Within ML-r2SCAN with HSE06 band edges, the point defect V(In) in gold indium oxide AuInO2 (P63/mmc) (in the growth that favours it most) (remark: further charges may be stable) is found to have a formation energy with Fermi level in mid gap of 4.39 eV.
Al in dilute solid solution in Ti (P63/mmc) was studied in ML-r2SCAN meta-GGA, where its heat of solution from its element equals -1.01 eV.
Within ML-r2SCAN meta-GGA, the titanium tantalum niobium sulfide TiTa2Nb2S8 (C2/m) is found to have a formation energy of -1.32 eV per atom.
NaSbO3/SrHfO3 on PrScO3(001) was studied in an ML model of a dielectric-dependent hybrid + SOC (remark: this method failed a lab check), where its electron barrier from the first layer into the second equals 3.70 eV.